Properties predicted by machine learning for possibly hypothetical materials.

Compound & Symmetry & Case & Method & Remark & Result \\
\hline
amorphous Al-Zr-O-N (cation ratio Al:Zr = 51:49, N/(N+O) = 0.3) & - & - & ML-r²SCAN with HSE06's shift & a learned potential made the glass; this method failed a lab check & estimated Tauc band gap 3.77 eV \\
NaSr$_2$Mg$_2$ScN$_4$ & P2$_1$/c, No. 14 & - & ML-DFT-r2SCAN & - & K$_0$ 86 GPa \\
MgAgGaAl$_2$ & C2, No. 5 & - & ML-DFT-r2SCAN & - & formation energy -0.03 eV atom⁻¹ \\
Cs$_3$Ag$_2$O$_4$ & Cmcm, No. 63 & - & ML-DFT-r2SCAN & - & hole effective mass 11.9 m_0 \\
Ca2AgCu7 & P-4m2 & Ag and Cu on each other's sites, charge: 0 & ML-DFT-r2SCAN & - & formation energy of a pair of neighbouring anti-site defects -0.20 eV \\
Ti$_3$InAl$_2$ & P4/mmm, No. 123 & (111) surface & ML-DFT-r2SCAN & - & γ$_{surf}$ 1.70 J/m2 \\
Al(NO$_3$)$_2$F & R$\bar{3}$, No. 148 & - & ML-r²SCAN and r²SCAN+rVV10 & - & static ε$_r$ 4.51 \\
interface between AlMn and HfO$_2$ & - & - & ML-DFT-r2SCAN & a learned potential made the glass; this method failed a lab check & effective work function of the metal on the dielectric 3.52 eV \\